Task: estimate the ML-r²SCAN result for Cs₃NaSr₂Cl₈ (space group Pc).
Answer: mass per unit volume 2.98 g/cc

Task: estimate the ML-r2SCAN+rVV10 result for Sn₅Se₈ (space group C2/m).
Answer: formation energy per atom including spin-orbit coupling -0.39 eV/atom

Task: estimate the ML-r2SCAN+rVV10 result for MnIn₂Te₃S (space group P1).
Answer: phonon cut-off frequency ν_max 312 cm^-1

Q: What does ML-r²SCAN give for ZrMg₂Pd₂ (space group Cmmm)?
A: The imaginary part of the dielectric constant due to interband transitions at 1 eV is 29.8.

Task: estimate the ML-r2SCAN+U result for TlFeO₃ (1 2 1) (space group Pnma).
Answer: predicted electronic band gap of the surface 0.84 eV

Task: estimate the ML-r2SCAN+rVV10 with HSE06 band edges result for the rhombohedral RbLaS₂(101̄4)/antifluorite Mg₂Si(111) heterojunction.
Answer: electron barrier from Mg₂Si into RbLaS₂ 0.19 eV

Task: estimate the ML-r²SCAN result for KSc₂La (space group P4/mmm).
Answer: bulk modulus under hydrostatic loading 19 GPa

Task: estimate the ML-r²SCAN result for Ba₃In₂Si₃ (space group Cmcm).
Answer: D(EF) 0.250 per eV per atom

Q: What does ML-HSE give for Mg3Ga2HgS7 (space group I222)?
A: The birefringence Δn is 0.060.

Task: estimate the ML-r2SCAN+rVV10 result for Ra₂Ca₆ZrSe₇S₃ (space group C2/c).
Answer: mass per unit volume 4.51 g/cc

Task: estimate the ML-r2SCAN shifted to the HSE06 gap result for Na3BO3 (space group R-3c).
Answer: direct absorption onset at α = 10 μm⁻¹ 6.81 eV

Q: What does ML-r2SCAN+rVV10 shifted to the HSE06 gap give for Ba3Ca5Sn2Te10 (space group Pmm2)?
A: The zero-frequency electronic birefringence Δn(0) is 0.246.